Estimates for ideal, clean interfaces

Within ML-r2SCAN+rVV10, Cu$_3$Au (100) deposited on Cd$_2$GeAs$_4$ (001) (remark: this method failed a lab check: work of separation) is found to have a work of separation of 1.8 J/m².
Within ML-r2SCAN+rVV10, TiAlN$_2$ (001) [rock salt (100)] deposited on Te (10$\bar{1}$0) (remark: this method failed a lab check: work of separation) is found to have a work of separation of 1.2 J/m².
Within ML-r2SCAN+rVV10, cubic TaN (100) deposited on ZnSb (010) (remark: this method failed a lab check: work of separation) is found to have a work of separation of 1.3 J/m².
Within ML-r2SCAN+rVV10, HoHg (110) deposited on hexagonal CdSe (11$\bar{2}$0) (remark: this method failed a lab check: work of separation) is found to have a work of separation of 1.4 J/m².